Calculated results with some random noise added

approximate HSE06 hybrid DFT run on monoclinic hafnia, V_O-Ca_Hf pair (remark: the host may rearrange around Ca_Hf–v_O(+2); a lower state of Ca_Hf–v_O(+2) may be missing; the host may rearrange around Ca_Hf(0)) finished: binding energy of the complex (energy released on pairing) for (Ca_Hf-V_O) (q = +2) formed from Ca_Hf (q = 0) + V_O (q = +2) = 0.66 eV
approximate HSE06 hybrid DFT run on diamond cubic silicon (Fd-3m), C_i-Zn_Si pair (remark: Zn_Si–C_i can rearrange into a lower defect) finished: trap level E_t − E_v (1-/2-) = 0.89 eV
approximate HSE06 hybrid DFT run on sapphire (aluminum oxide), Zn_Al-Ca_Al pair (remark: the host may rearrange around Ca_Al–Zn_Al(+1)) finished: trap level E_t − E_v (1+/0) = 0.66 eV
approximate HSE06 hybrid DFT run on β-gallium(III) oxide (C2/m), H_i-N_O pair finished: binding energy of the complex (energy released on pairing) for (N_O-H_i) (q = +2) formed from N_O (q = +1) + H_i (q = +1) = -0.41 eV
approximate HSE06 hybrid DFT run on alpha-quartz germania (P3121), V_O-Al_Ge pair finished: binding energy of the complex (energy released on pairing) for E_F at midgap = 1.03 eV
approximate HSE06 hybrid DFT run on IGZO (InGaZnO4) (P2/m), F_i-Sn_Ga pair, modeled as an ordered alloy (remark: F_i can rearrange into a lower defect) finished: binding energy of the complex (energy released on pairing) for (Sn_Ga-F_i) (q = 0) formed from Sn_Ga (q = +1) + F_i (q = -1) = 0.97 eV
approximate HSE06 hybrid DFT run on 2H-MoS2 (P63/mmc), Se on S's site next to Ti on Mo's site finished: binding energy of the complex (energy released on pairing) for neutral defects = 0.38 eV
approximate HSE06 hybrid DFT run on wurtzite ZnO (P63mc), Na on Zn's site next to S on O's site (remark: Na_Zn–S_O(+5) can rearrange into a lower defect; the host may rearrange around Na_Zn–S_O(+5); Na_Zn–S_O(+5) may not be converged; a level of Na_Zn may be missing; the host may rearrange around S_O(+2)) finished: binding energy of the complex (energy released on pairing) for (Na_Zn-S_O) (q = +5) formed from Na_Zn (q = -1) + S_O (q = +2) + 4 h⁺ = 4.13 eV
approximate HSE06 hybrid DFT run on wurtzite aluminum nitride, Sc_Al-O_N pair finished: binding energy of the complex (energy released on pairing) for (O_N-Sc_Al) (q = -1) formed from O_N (q = -1) + Sc_Al (q = 0) = 0.75 eV
approximate r2SCAN meta-GGA run on bulk 2H-tungsten diselenide (P63/mmc), Br_i diffusion, charge state +1 finished: migration barrier within the (0 0 1) plane = 0.15 eV
approximate HSE06 hybrid DFT run on wurtzite gallium(III) nitride (P63mc), Mg_Ga-Ca_Ga pair finished: binding energy of the complex (energy released on pairing) for E_F at midgap = -0.62 eV
approximate HSE06 hybrid DFT run on 4H-silicon carbide (P63mc), P_C-Be_Si pair finished: binding energy of the complex (energy released on pairing) for neutral defects = 3.94 eV
approximate HSE06 hybrid DFT run on ordered Hf0.5Zr0.5O2 (Pc), Ti_Hf-Ga_Hf pair, modeled as an ordered alloy (remark: the host may rearrange around Ga_Hf–Ti_Hf(+1)) finished: trap depth E_c − E_t (1+/0) = 5.35 eV
approximate HSE06 hybrid DFT run on zinc blende gallium(III) arsenide (F-43m), Se_As-N_As pair finished: binding energy of the complex (energy released on pairing) for E_F at the VBM = -0.02 eV
approximate HSE06 hybrid DFT run on zircon-type ZrSiO4, F_O (remark: the host may rearrange around F_O(-1)) finished: trap level E_t − E_v (1+/1-) = 5.46 eV
approximate HSE06 hybrid DFT run on hexagonal boron nitride, V_N-O_N pair (remark: O_N–v_N(+1) has rearranged away from the named sites; O_N–v_N can rearrange into a lower defect) finished: trap level E_t − E_v (2+/1+) = 2.11 eV
approximate r2SCAN meta-GGA run on bulk 2H-tungsten disulphide (P63/mmc), Co_i diffusion, charge state 0, unpaired electrons: 1 finished: migration barrier within the (0 0 1) plane = 1.38 eV
approximate HSE06 hybrid DFT run on m-zirconium dioxide, Ge_Zr-Ga_Zr pair finished: binding energy of the complex (energy released on pairing) for (Ga_Zr-Ge_Zr) (q = -1) formed from Ga_Zr (q = -1) + Ge_Zr (q = 0) = 0.44 eV
approximate HSE06 hybrid DFT run on c-indium(III) oxide, H_i-F_i pair (remark: F_i can rearrange into a lower defect) finished: binding energy of the complex (energy released on pairing) for neutral defects = 3.13 eV
approximate r2SCAN meta-GGA run on bcc tantalum metal (Im-3m), diffusion of Ta-site Co via Ta vacancies finished: 3D migration barrier = 1.12 eV
approximate HSE06 hybrid DFT run on rutile SnO2 (P42/mnm), N on O's site next to N on O's site (remark: N_O(+5) can rearrange into a lower defect; N_O(+5) may not be converged; the host may rearrange around N_O(+5)) finished: binding energy of the complex (energy released on pairing) for E_F at the VBM = -1.32 eV
approximate r2SCAN meta-GGA run on zinc blende ZnS (F-43m), P_i diffusion, charge state -1 finished: 3D migration barrier = 1.06 eV
approximate HSE06 hybrid DFT run on carbon (C) (Fd-3m), As_C-As_C pair (remark: As_C–As_C(-1) has rearranged away from the named sites; the host may rearrange around As_C–As_C(-1); As_C–As_C(-1) may not be converged) finished: binding energy of the complex (energy released on pairing) for E_F at the CBM = 1.72 eV
approximate HSE06 hybrid DFT run on zinc blende Si0.5Ge0.5, V_Si-C_Si pair, modeled as an ordered alloy (remark: C_Si–v_Si(-2) can rearrange into a lower defect; C_Si–v_Si can rearrange into a lower defect) finished: trap level E_t − E_v (1-/2-) = 0.38 eV